Learned estimates of DFT results for real and hypothetical materials:

compound & space group & case & theory & result \\
\hline
Ti2Ir3Ga2 & R-3m & (11-20) surface & an ML model of the study of adsorption in HSE06+D4 (starting from r2SCAN's structures) & ΔE$_{ads}$ of F (HSE06-D4) -1.9 eV \\
Rh$_{3}$Si$_{2}$Pd & P4/mmm & - & ML-DFT (r2SCAN) & enthalpy of formation -0.7 eV/atom \\